Estimated by a model fitted to DFT

Pbca ZnAs(100) on Pca21 ZrO2(100) / estimated r2SCAN+rVV10 / ideal work of separation 0.68 J/m²
LaB₆ (111)/Zr₃AlN (001) interface / estimated r2SCAN+rVV10 / ideal work of separation 2.19 J/m²
WC (101̄0)/TiO (201̄) interface / estimated r2SCAN+rVV10 / ideal work of separation 4.93 J/m²
Pm-3m VTc(110) on P4/nmm PbClF(001) / estimated r2SCAN+rVV10 (remark: this method failed a lab check: work of separation) / ideal work of separation 1.08 J/m²
Im-3m Fe(110) on Pm-3m ErMg(110) / estimated r2SCAN+rVV10 / ideal work of separation 3.26 J/m²
Pnma GeS(001) on Immm RbO(001) / estimated r2SCAN+rVV10 / ideal work of separation 0.29 J/m²
HfTe₂ (0001)/Nb (110) interface / estimated r2SCAN+rVV10 / ideal work of separation 1.53 J/m²
YPtSb (110)/GaAs (110) interface / estimated r2SCAN+rVV10 / ideal work of separation 1.15 J/m²
Al₃Sc (111) coating on W₂C (101) (ζ-Fe2N type) / estimated r2SCAN+rVV10 (remark: this method has passed no lab check, and failed one on pairs that react) / ideal work of separation 3.5 J/m²
TiC (100)/Ca₂Sn (100) interface / estimated r2SCAN+rVV10 (remark: this method failed a lab check: work of separation) / ideal work of separation 1.01 J/m²
Au (100)/VRh₃ (100) interface / estimated r2SCAN+rVV10 / ideal work of separation 3.94 J/m²
TaNi₃ (001)/Ag₃Sn (100) interface / estimated r2SCAN+rVV10 / ideal work of separation 2.9 J/m²
OsAl₂ (101)/FeGa₃ (101) interface / estimated r2SCAN+rVV10 / ideal work of separation 3.64 J/m²
Ga₂Te₅ (100)/YCuS₂ (001) interface / estimated r2SCAN+rVV10 / ideal work of separation 0.27 J/m²
HoHg (111)/MoSi₂ (001) interface / estimated r2SCAN+rVV10 / ideal work of separation 2.86 J/m²
TbZn (100)/KZnF₃ (100) interface / estimated r2SCAN+rVV10 (remark: this method failed a lab check: work of separation) / ideal work of separation 2.9 J/m²
Ba₂BiSbO₆ (011̄2)/tetragonal GeO₂ (110) interface / estimated r2SCAN+rVV10 / ideal work of separation 0.92 J/m²
Nb₃Ge (110)/PdCoO₂ (011̄2) interface / estimated r2SCAN+rVV10 / ideal work of separation 3.45 J/m²
Li₂Se (111)/MgO (100) interface / estimated r2SCAN+rVV10 / ideal work of separation 0.49 J/m²
P63/mmc V2AlC(0001) on Fm-3m TbN(100) / estimated r2SCAN+rVV10 (remark: this method failed a lab check: work of separation) / ideal work of separation 3.22 J/m²
ZrAl₃ (101)/ScGe (111) interface / estimated r2SCAN+rVV10 / ideal work of separation 2.08 J/m²
ThP (100)/NbGa₃ (001) interface / estimated r2SCAN+rVV10 / ideal work of separation 2.14 J/m²
Fd-3m LiGa(110) on Pm-3m TmIn3(110) / estimated r2SCAN+rVV10 / ideal work of separation 1.69 J/m²
GaAs (110)/Ba₃In₂O₆ (001) interface / estimated r2SCAN+rVV10 / ideal work of separation 0.39 J/m²